At the ML-r2SCAN+rVV10 level, single-layer PdS2 on a Ta(111) electrode shows a unrelaxed work of separation of 7.2 J/m².
At the ML-r2SCAN level, Sc3RhSi3 (scandium rhodium silicide) (Pnma) shows a predicted band gap of 0.0 eV.
At the ML-r2SCAN+rVV10 level, amorphous Si67La28Al5 oxynitride with 10% N (remark: a learned potential made the glass) shows a Young's modulus of 82 GPa.
According to ML-r2SCAN, Zr15VN2O36 (P-1) has a hole mass of 28 m_e.
At the ML-r2SCAN on a learned potential's paths level, P migration by the vacancy mechanism in CaSn(PO4)2 (P-3) (charge: 3, path: the easiest) shows a migration barrier of 2.2 eV.
According to ML-r2SCAN, ScZrVNi3 (R3m) has a bulk modulus of 149 GPa.
At the ML-r2SCAN+rVV10 with HSE06 band edges level, F-43m NdPdBi(110) on P63/mmc WSe2(0001) (remark: 4f levels left out) shows a valence offset (film less substrate) of 1.2 eV.
At the ML-r2SCAN+rVV10 level, a-Si0.3Zn0.24B0.24La0.22O1.53 (remark: a learned potential made the glass) shows a formation energy of -2.8 eV/atom.
According to ML-r2SCAN and r2SCAN+rVV10, Rb5Nb2S4Cl9 (Immm) has a static dielectric constant of 6.0.
According to ML-r2SCAN+rVV10, MgRhAu (C2/c) has a shear modulus of 52 GPa.
At the ML-r2SCAN level, the neutral Mg vacancy in Mg2Au8Sn intermetallic (Immm) (Mg-rich) shows a formation energy of 1.7 eV.
According to ML-RPBE, the (121) surface of Sr2ZnSnN (strontium zinc tin nitride) (P21/m) has an adsorption energy of NH2 by RPBE of -0.5 eV.
According to ML-r2SCAN, N and H on each other's sites in C9H17B10NO (P-1) (charge: 0) has an energy to exchange two nearby atoms of 0.1 eV.
According to ML-HSE06, C4H11Br2N (Pnma) has a formation energy of -0.3 eV/atom.
According to ML-r2SCAN with hybrid band edges, a-V2O5 deposited on GaAs (remark: a learned potential made the glass; this method failed a lab check) has an electron barrier of 0.4 eV.
According to ML-r2SCAN, the neutral O vacancy in Ba4TaInO8 (barium tantalum indium oxide) (Cmmm) (O-rich) has a formation energy of 4.9 eV.